A fitted model's guesses for real and hypothetical materials (not first-principles results)

1. Cr3Rh6Se8S4 (space group Cmmm): ML-r2SCAN reflectance at 450 nm 42.8 %
2. Al₃BZr₅ (space group P6₃/mcm, hexagonal): ML-r2SCAN reflectance at 450 nm 49.4 %